Surrogate-model predictions

Crystal; Space group; Case; Functional; Remark; Result
β-Ga2O3; -; strontium atom occupying a gallium site beside hafnium at a gallium site; ML-HSE06; -; defect-pair binding energy for Hf_Ga(+1) + Sr_Ga(-1) → Hf_Ga–Sr_Ga(0) 0.5 eV
InGaZnO4; P2/m; Fe_In-O_i pair, an ordered alloy; surrogate HSE06; shallow levels aren't counted; +1/0 ionization level above the VBM 0.97 eV